These calculated values have been blurred a little, so none is exact.

Result for Vac_N in beta-trisilicon tetranitride, approximate HSE06 level, ε(3+/+) − E_v: 0.75 eV.
Here the ε(+/0) − E_v for the (Vac_Ge + As_Si) complex in zinc blende Si0.5Ge0.5 (ordered alloy) (remark: As_Si–v_Ge(+1) can rearrange into a lower defect; As_Si–v_Ge(0) can rearrange into a lower defect; at or just beyond a band edge in HSE06) is given by approximate r2SCAN as about 0.4 eV.
Turning to the (Cl_O + Ca_Zr) complex in monoclinic zirconium(IV) oxide, the approximate HSE06 ε(−/2−) − E_v amounts to 5.31 eV.
For the (Vac_O + Li_Zn) complex in InGaZnO4 (indium gallium zinc oxide) (P2/m, No. 10, ordered alloy), the ε(+/−) − E_v at the approximate HSE06 level of theory is 2.9 eV.
The approximate r2SCAN functional places the ε(0/−) − E_v for the (Vac_Zn + In_Zn) complex in wurtzite zinc monoxide at 0.5 eV.
As for the (Zr_Hf + Al_Hf) complex in m-hafnium(IV) oxide, the ε(0/−) − E_v with approximate PBE0 comes out at 1.2 eV.
The short answer is that the approximate HSE06 ε(−/2−) − E_v for the (Zr_Al + Y_Al) complex in α-aluminum(III) oxide (R-3c, No. 167) (remark: some electrons of Y_Al–Zr_Al(-2) may be the host's own) is 7.78 eV.
Property: ε(+/0) − E_v; system: Re on W's site next to a vacancy of S in 2H-WS2 (P63/mmc); approximate HSE06 value: about 0.5 eV.
Estimated ε(4+/2+) − E_v for the (C_P + C_P) complex in zinc blende indium monophosphide (remark: at or just beyond a band edge in HSE06) (approximate r2SCAN): -0.10 eV.
Next is O_P in zinc blende indium monophosphide (remark: at or just beyond a band edge in HSE06), where approximate r2SCAN puts the ε(0/−) − E_v at 1.46 eV.
The approximate r2SCAN result for the ε(0/2−) − E_v of Be on Al's site next to interstitial H in zinc-blende AlAs (F-43m) (remark: Be_Al–H_i(-2) is lower with its parts further apart) is about 1.47 eV.
Entry for the (Sr_Hf + Ca_Hf) complex in monoclinic hafnium(IV) oxide (P2_1/c, No. 14) (remark: the host may rearrange around Ca_Hf–Sr_Hf(0); the host may rearrange around Ca_Hf–Sr_Hf(-1)): approximate PBE0 ε(0/−) − E_v = about 0.9 eV.
Approximate HSE06 | Y on Hf's site next to interstitial H in HfZrO4 (Pc, an ordered alloy) | ε(0/2−) − E_v | 4.06 eV
The approximate HSE06 result for the ε(4−/5−) − E_v of Sc on Hf's site next to Ta on Hf's site in HfO2 (Pca21) (remark: some electrons of Sc_Hf–Ta_Hf(-4) may be the host's own; some electrons of Sc_Hf–Ta_Hf(-5) may be the host's own; Sc_Hf–Ta_Hf(-5) may not be converged) is about 5.6 eV.
We report the approximate PBE0 ε(+/−) − E_v for the (Vac_In + Al_Zn) complex in InGaZnO4 (indium gallium zinc oxide) (P2/m, No. 10, ordered alloy) (remark: Al_Zn–v_In(+1) can rearrange into a lower defect; the host may rearrange around Al_Zn–v_In(+1); Al_Zn–v_In can rearrange into a lower defect) as 1.10 eV.
